Machine-learning estimates, not calculations

Q: What does ML-DFT-HSE06 give for substitutional Ta on the Hf site complexed with substitutional In on the Hf site (Ta_Hf–In_Hf) in hafnium oxide (HfO₂) (Pca2₁) (remark: shallow levels aren't counted)?
A: The transition level above valence band (-4/-5) is 5.66 eV.

Q: What does ML-predicted DFT-HSE06 give for Cr at an interstitial site complexed with C on the Si site (Crᵢ–C_Si) in 4H-SiC?
A: The binding energy (positive if they attract) (C_Si(0) + Cr_i(+1) → C_Si–Cr_i(+1)) is 1.6 eV.